# ML estimates for known or invented materials (not calculations)

We ran ML-r²SCAN on Sr2ZnIr10Rh7 (Pnma) and found that its imaginary part of the dielectric constant due to interband transitions at 1 eV is 66.